# Output of a DFT surrogate (not first-principles results)

When the Ru-Pd-Al compound Ru3PdAl4 (C2/m, #12) is calculated with ML-DFT-r2SCAN, the energy of formation is -0.8 eV/atom.
We ran ML-DFT-r2SCAN on the Mn-Au-Bi compound MnAuBi3 (P2_1/m, #11) and found that its energy of formation is 0.0 eV/atom.